Properties predicted by machine learning for materials that may not exist (not first-principles results)

ML-r2SCAN+rVV10 gives Ga(010) on ZnO(11−20) (wurtzite structure) (remark: this method failed a lab check) a contact angle of 89 degrees.

ML-r2SCAN+rVV10 gives the NbB (010)/Pd (001) interface (remark: this method failed a lab check) a contact angle of 0 degrees.